crystal, space group, system, theory, remark, energy of defect formation with the Fermi level at the gap centre [eV]
BaGe6N8, "Imm2, #44", "germanium vacancy (V_Ge), in the growth limit that most favours this defect", ML-r2SCAN with HSE06 band edges, further charges may be stable, 5.93